Learned estimates of DFT results for real and hypothetical materials:

Sr2Mg(CO3)3 in P-3c1, (10-14) facet / ML-r2SCAN / E_vac − E_VBM 6.00 eV
CaIr4B4 in P42/n / ML-r2SCAN / formation energy -0.53 eV/atom
AlYO3 on a 1L-MoS2 substrate / ML-r2SCAN with hybrid band edges (remark: a learned potential made the glass; this method failed a lab check) / CBO (AlYO3 minus MoS2) 3.13 eV
Ba3LaIn3BiAu8 in P-4m2 / ML-r2SCAN / predicted band-gap energy 0.00 eV
Ce13Nb3FeN20 in P3m1 / ML-r2SCAN / compression modulus 157 GPa
Al7Ni26B6Pt3 in Amm2, (1 1 1) facet / ML-r2SCAN / r2SCAN E_ad(CO) -2.04 eV
Ac3Bi2 in C2/m, (101) surface / ML-r2SCAN+rVV10 / vacuum work function 3.08 eV
Be5Zn15Te3SeS16 in C2, antisite selenium on the beryllium sublattice / ML-HSE06 (remark: further charges may be stable) / (+1/0) thermodynamic transition level above the valence band edge 0.70 eV
Sc3Ge2 in Pnma / ML-r2SCAN (remark: without LO-TO splitting) / highest-frequency Γ mode without LO–TO splitting 275 cm^-1
BiV3O9 in Ccc2 / ML-HSE06 / optical permittivity ε_opt 4.09
GaFeCo6Ge4 in C2/c / ML-r2SCAN / shear modulus 79 GPa
film of cubic AgCl(100) on tetragonal Zr3GeO8(001) / ML-r2SCAN+rVV10 with HSE06 band edges / valence-band edge of AgCl above that of Zr3GeO8 2.04 eV
1L-phosphorene contacted by TaS2 / ML-r2SCAN+rVV10 / unrelaxed work of separation W_sep 0.33 J/m²
Ti2RuSe4 in C2/m, (1 3 -1) facet / ML-r2SCAN+rVV10 / surface formation energy 0.65 J/m²
KTaO3/SrHfO3 interface, (001) orientation, at the in-plane lattice constant of PbHf0.75Sn0.25O3 / an ML model of a dielectric-dependent hybrid + spin-orbit coupling (remark: this method failed a lab check) / conduction-band edge of SrHfO3 above that of KTaO3 2.36 eV
LiB13C2 in Imma, N on C's site, in the growth that favours it most / ML-r2SCAN with HSE06 band edges (remark: further charges may be stable) / defect formation energy E^f for a mid-gap Fermi level 1.60 eV